All results below come from a machine-learned surrogate that estimates what the named method would give; none is a calculation or measurement. Some random noise has been added.

ML-r²SCAN+rVV10 relaxed separation work (lower of the values for leaving the impurity on the film or on the substrate) for the Ru(0001)/tugarinovite-structured MoO2(-101) interface after the addition of 7.4e14 oxygen atoms per square centimetre (remark: this method has passed no lab check, and failed one on pairs that react): 1.6 J m-2.
For a single ruthenium interstitial at the interface of Si(111) with an overlayer of W (remark: an idealized interface), the ML-DFT-r2SCAN interface segregation energy (referenced to the dopant inside the semiconductor, negative if the best interface site attracts it) is about -2.2 eV.
In this work, the interfacial work of separation for the Pt(111)/GeO2(110) (rutile type) interface with nitrogen at 0.17 monolayer coverage (remark: this method failed a lab check: a work of adhesion's change between two substrates) at the ML-r²SCAN+rVV10 level is 0.7 J m-2.
The short answer is that the ML-DFT-HSE06 E_bind (isolated defects minus complex) for neutral defects for the Au–Cl complex (Au_i–Cl_i) in zincblende indium monophosphide (F-43m) is 1.3 eV.
In the case of Te on the As site paired with Te on the As site (TeAs–TeAs) in zinc blende AsGa (F-43m, cubic), the binding energy (positive if they attract) (between neutral defects) from ML-DFT-HSE06 is 0.1 eV.
Property: binding energy (positive if they attract) (between neutral defects); system: Fe on Ge's site next to interstitial Zn in diamond-cubic Ge (Fd-3m); ML-DFT-HSE06 value: 1.8 eV.
